Surrogate-model predictions

Calculations on SrO2(001) (I4/mmm) on RuIn3(101) (P4_2/mnm) with ML-estimated r2SCAN+rVV10 yield a separation work of 1.15 J m-2.
Calculations on P4/mbm KAlF4(001) on R-3m GaGeTe(0001) with ML-estimated r2SCAN+rVV10 yield a separation work of 0.14 J m-2.
Calculations on Nb4N5(100) (I4/m) on BaHI(001) (P4/nmm) with ML-estimated r2SCAN+rVV10 (remark: this method failed a lab check: work of separation) yield a separation work of 0.4 J m-2.
With ML-estimated r2SCAN+rVV10, we obtain for K2Pt(111) (Fm-3m) on YNiBi(100) (F-43m) a separation work of 1.05 J m-2.
With ML-estimated r2SCAN+rVV10, we obtain for Pm-3n Nb3Au(111) on P63/mmc Li3P(10-10) (remark: this method failed a lab check: work of separation) a separation work of 2.08 J m-2.
With ML-estimated r2SCAN+rVV10, we obtain for HfO2(111) (P2_1/c) on BiOI(001) (P4/nmm) a separation work of 0.26 J m-2.
Calculations on Ti3SiC2(0001) (P6_3/mmc) on KI(100) (Fm-3m) with ML-estimated r2SCAN+rVV10 (remark: this method failed a lab check: work of separation) yield a separation work of 0.57 J m-2.
Calculations on C2/m TaSb2(001) on Pna21 MgSiN2(010) with ML-estimated r2SCAN+rVV10 (remark: this method failed a lab check: work of separation) yield a separation work of 2.24 J m-2.